Calculated results with some random noise added

approximate HSE06 run on rhombohedral LaAlO3, Mn_int in the 0 charge state, unpaired electrons: 1 finished: migration energy (along [1 2 -1]) = 1.83 eV
approximate r2SCAN run on Y3Al5O12 (Ia-3d), interstitial Mo atoms with charge +2, garnet, unpaired electrons: 2 finished: long-range migration barrier (in all three dimensions) = 1.32 eV
approximate r2SCAN run on BN, Fe(i) in charge state +1, hexagonal, unpaired electrons: 3 finished: rate-limiting migration barrier (within the (0 0 1) plane) = 0.5 eV
approximate r2SCAN run on zinc-blende CdTe, diffusing K interstitials in the +1 charge state finished: hopping barrier for long-range diffusion (in all three dimensions) = 1.61 eV